Formula; Functional; Remark; Zero-frequency dielectric constant
amorphous Ta0.93Zr0.07O2.46; ML-r2SCAN; a learned potential made the glass; 19.5
amorphous Zr0.62Ta0.29Al0.09O2.1; ML-r2SCAN; a learned potential made the glass; 21.0
amorphous Hf0.54Ta0.26Si0.2O2.13; ML-r2SCAN; a learned potential made the glass; 14.3
amorphous La49Hf31Sr20 oxide; ML-r2SCAN; a learned potential made the glass; 21.0
amorphous silicon germanium oxynitride (Si0.78Ge0.22O0.545N0.97); ML-r2SCAN; a learned potential made the glass; 7.6
amorphous Zn0.65Si0.35O1.35; ML-r2SCAN; a learned potential made the glass; 9.0
amorphous Se0.65Te0.25Ga0.1; ML-r2SCAN; a learned potential made the glass; 18.3
amorphous Ge0.39Te0.36As0.15Sn0.1; ML-r2SCAN; a learned potential made the glass; 32.8
amorphous Ga0.32Pb0.27Si0.26Zr0.15O1.57; ML-r2SCAN; a learned potential made the glass; 12.9
amorphous Hf66La22Si12 oxide; ML-r2SCAN; a learned potential made the glass; 18.3
amorphous Hf0.34Ti0.26Al0.24La0.16O1.8; ML-r2SCAN; a learned potential made the glass; 19.4
amorphous In0.82Te0.1Ga0.08O1.55; ML-r2SCAN; a learned potential made the glass; 16.3
amorphous In13Ge87; ML-r2SCAN; a learned potential made the glass; 25.7
amorphous Ga0.67La0.33Ox; ML-r2SCAN; a learned potential made the glass; 15.8
amorphous La0.84Ti0.16O1.58; ML-r2SCAN; a learned potential made the glass; 25.8
amorphous aluminum silicon oxynitride (Al0.58Si0.42O0.855N0.57); ML-r2SCAN; a learned potential made the glass; 8.3
amorphous Ba0.48N0.38C0.14 (1.925 g/cm3); ML-r2SCAN; a learned potential made the glass; 16.5
amorphous silicon lanthanum magnesium oxynitride (Si0.74La0.14Mg0.12O0.639N0.781); ML-r2SCAN; a learned potential made the glass; 10.6
amorphous W0.51In0.3Sn0.19O2.36; ML-r2SCAN; a learned potential made the glass; 12.2
amorphous Se0.51As0.37Ge0.12; ML-r2SCAN; a learned potential made the glass; 10.6
amorphous Te0.59Sb0.25P0.16; ML-r2SCAN; a learned potential made the glass; 40.2
amorphous Zn0.58In0.25Si0.17O1.29; ML-r2SCAN; a learned potential made the glass; 12.0
amorphous Ba0.58Mg0.3Zr0.07Ta0.05O1.15; ML-r2SCAN; a learned potential made the glass; 16.1
amorphous Si53Y47 oxynitride with 42% N; ML-r2SCAN; a learned potential made the glass; 13.5
amorphous Al60Y33Sc7 oxide; ML-r2SCAN; a learned potential made the glass; 12.5
amorphous B61Al20Si19 oxide; ML-r2SCAN; a learned potential made the glass; 4.04
amorphous As0.36Li0.27Ga0.24Ge0.13; ML-r2SCAN; a learned potential made the glass; 17.1
amorphous Al56Mo24Y15B5 oxynitride with 15% N; ML-r2SCAN; a learned potential made the glass; 12.7
amorphous Al0.43Zn0.33In0.24O1.33; ML-r2SCAN; a learned potential made the glass; 11.4
amorphous B0.63Li0.32Al0.05O1.18; ML-r2SCAN; a learned potential made the glass; 5.33
amorphous Zn0.56In0.36W0.08O1.34; ML-r2SCAN; a learned potential made the glass; 15.8
amorphous Nb62Ta25La13 oxide; ML-r2SCAN; a learned potential made the glass; 22.0